A fitted model's guesses for possibly hypothetical materials (not first-principles results).

ML-r2SCAN run on trigonal V10Te8AsPd3Se3 in No. 164 finished: unscreened Drude plasma energy = 1.3 eV
ML-r2SCAN run on rhombohedral WB6O12 in No. 148, at 300 K finished: lattice thermal diffusivity = 1.0 mm²/s
ML-r2SCAN run on Sc2TaCo3 in Cmmm finished: spin polarization ratio at the Fermi level = 69 %
ML-r2SCAN run on tetragonal Ca6AlSn in No. 99 finished: stiffness coefficient c11 = 49 GPa